{"formula": "a-Si0.5La0.45Ta0.05O1.8", "xc": "ML-r2SCAN", "remark": "a learned potential made the glass", "predicted E_g including tail states [eV]": 4.47}
{"formula": "amorphous silicon tantalum oxynitride (Si0.78Ta0.22O1.587N0.348)", "xc": "ML-HSE06", "remark": "a learned potential made the glass", "predicted E_g including tail states [eV]": 3.63}